Compound; Space group; Case; Functional; Result
Ba2BiO4 (barium bismuth oxide); No. 5; T = 300 K; ML-DFT-r2SCAN; phonon thermal conductivity of the isotopically pure crystal 1.16 W/m-K
AlBaN7O2Ti5; No. 1; T = 300 K; ML-DFT-r2SCAN; phonon thermal conductivity of the isotopically pure crystal 4.0 W/m-K
Rb2LiAlF6 (rubidium lithium aluminum fluoride); No. 13; -; ML-DFT-r2SCAN; isotropic average of the lattice thermal conductivity tensor at 300 K without isotopic disorder (phonon Boltzmann equation, r2SCAN meta-GGA) 1.43 W/m-K
FSb3Sr5; No. 140; T = 300 K; ML-DFT-r2SCAN; phonon thermal conductivity of the isotopically pure crystal 0.81 W/m-K
AgGaS2 (silver gallium sulfide); No. 122; T = 300 K; ML-r²SCAN+rVV10; phonon thermal conductivity of the isotopically pure crystal 0.92 W/m-K
NdScCl3 (neodymium scandium chloride); No. 12; -; ML-r²SCAN+rVV10; isotropic average of the lattice thermal conductivity tensor at 300 K without isotopic disorder (phonon Boltzmann equation, r2SCAN meta-GGA) 4.4 W/m-K
CdBeS2; P-4m2; at 300 K; ML-DFT-r2SCAN; phonon thermal conductivity of the isotopically pure crystal 13.7 W/m-K
Rb5Na15Al4O16 (rubidium sodium aluminum oxide); No. 33; T = 300 K; ML-DFT-r2SCAN; phonon thermal conductivity of the isotopically pure crystal 1.08 W/m-K
C3GaNSi3; No. 20; T = 300 K; ML-DFT-r2SCAN; phonon thermal conductivity of the isotopically pure crystal 156 W/m-K
Ba2MnNbO6 (barium manganese niobium oxide); No. 15; T = 300 K; ML-r²SCAN+U; phonon thermal conductivity of the isotopically pure crystal 5.1 W/m-K
Au2InGaS4 (gold indium gallium sulfide); No. 82; -; ML-DFT-r2SCAN; isotropic average of the lattice thermal conductivity tensor at 300 K without isotopic disorder (phonon Boltzmann equation, r2SCAN meta-GGA) 0.44 W/m-K
ZnBeSe2 (zinc beryllium selenide); No. 33; T = 300 K; ML-DFT-r2SCAN; phonon thermal conductivity of the isotopically pure crystal 16.7 W/m-K